Surrogate-model predictions

monoclinic Ga2O3, Ca_Ga-Se_O pair by ML-estimated HSE06 → neutral complex dissociation energy 0.91 eV